To the reader: each result here is what a machine-learned model estimates the named functional would give, not a calculation or measurement. Some random noise has been added.

Next is a complex of O at an interstitial site and Li occupying one Ge site at nearest-neighbour separation in SiGe, ordered as zinc blende (the real alloy is random), where estimated HSE06 puts the defect-pair binding energy (all species neutral, positive for attraction) at 2.24 eV.
Entry for the In_Si substitutional defect in the interfacial region of PtGa2/SiGe(110) (remark: an idealized interface): estimated r2SCAN bulk-to-interface segregation energy = -1.22 eV.
We report the estimated r2SCAN relaxed interfacial work of separation for the interface between W(110) and rock salt-type MgO(110) containing 2.7e14 Cl atoms per square centimetre (remark: not checked against measurements) as about 0.2 J/m².
[estimated r2SCAN] The relaxed work of adhesion for the interface between Mo(110) and TaN-ended Ta2N(11-21) (ε-Fe2N structure) containing Si at a coverage of 0.31 ML (remark: not checked against measurements) is 2.91 J/m².
We consider one Zr atom in an interstitial position in the interfacial region of amorphous Hf0.6Mg0.4O1.6/Si(001) (remark: an idealized interface; a learned potential made the glass), for which the estimated r2SCAN interface segregation energy (lowest-energy interface site minus semiconductor bulk site) is about -1.7 eV.
For the work of separation (relaxed separated slabs minus the joined interface, per unit area, with the impurity on its preferred side) for an overlayer of Mo(110) on Ta3N5(110) (pseudobrookite structure) with 1/4 ML of O at the buried interface (remark: this method failed its lab check), the estimated r2SCAN+rVV10 value is about 1.9 J/m2.
The estimated HSE06 result for the defect-pair binding energy of the C interstitial and Ca substituting for Si in adjacent positions in the SiGe lattice (remark: all defects neutral) is 1.86 eV.
For the nearest-neighbour configuration of Mn substituting for Cd and a single Mn interstitial in zinc-blende CdTe (remark: all defects neutral), the pairwise binding energy expected from estimated HSE06 is about 2.4 eV.
